We used a machine-learned model to estimate what the named method would give for every value below; these are not calculations or measurements. Some random noise has been added.

With surrogate r2SCAN, the energy of segregation (dopant at the optimal interface site minus dopant in the semiconductor) for an interface between Lu5Si3 and Ge(001) containing a single Pt interstitial (remark: an idealized interface) is -3.64 eV.
Question: For B on a host lattice site where Na (bcc) meets SiGe(001) (remark: an idealized interface), what is the dopant segregation energy in surrogate r2SCAN? Answer: 0.1 eV.
The surrogate r2SCAN value of the best-site segregation energy (interface minus semiconductor interior) for one Cl atom in an interstitial position at the La/Ge(111) interface (remark: an idealized interface) is -5.05 eV.
Evaluating the relaxed separation energy per unit area for Bi(0001) on C49-type HfSi2(111) with 7.0e14 atoms/cm² of B where the two meet (remark: this method has passed no lab check, and failed one on pairs that react) with surrogate r2SCAN+rVV10 gives 1.0 J/m².
Note that the surrogate HSE06 defect-pair binding energy for the 1NN complex of one Zr atom in an interstitial position with O on the Sb sublattice in zinc-blende GaSb (remark: all defects neutral) is 1.61 eV.
